# Values estimated by a neural network for possibly hypothetical materials (not simulated directly)

Calculations on the Sr0.5Ca0.5Hf0.5Sn0.5O3/BiScO3 heterojunction on KNbO3(001) with an ML model of a dielectric-dependent hybrid + SOC (remark: this method failed a lab check) yield a valence-band edge of Sr0.5Ca0.5Hf0.5Sn0.5O3 above that of BiScO3 of -1.57 eV.
Calculations on the KTaO3/La0.5Y0.5ScO3 heterojunction on PbTiO3(001) with an ML model of a dielectric-dependent hybrid + SOC (remark: this method failed a lab check) yield a valence-band edge of KTaO3 above that of La0.5Y0.5ScO3 of -0.19 eV.